Within ML-r²SCAN, Y2ScBa (R-3m) is found to have a single-crystal elastic constant C13 of 12 GPa.
Within ML-r²SCAN+U, Mn4O7S (P1) is found to have a single-crystal elastic constant C13 of 38 GPa.
Rh3PdMgLaC2 (P2/m) was studied in ML-r²SCAN, where its single-crystal elastic constant C13 equals 110 GPa.
Sn3ZnGe2As6 (P3m1) was studied in ML-r²SCAN+rVV10, where its single-crystal elastic constant C13 equals 20 GPa.
Within ML-r²SCAN, Ta2MgRa3O9 (P-3m1) is found to have a single-crystal elastic constant C13 of 74 GPa.
Within ML-r²SCAN, In2Sc8Ge (C2/m) is found to have a single-crystal elastic constant C13 of 37 GPa.
MoV (P63/mmc) was studied in ML-r²SCAN, where its single-crystal elastic constant C13 equals 179 GPa.
Within ML-r²SCAN, HfH2Al5 (I4/mmm) is found to have a single-crystal elastic constant C13 of 69 GPa.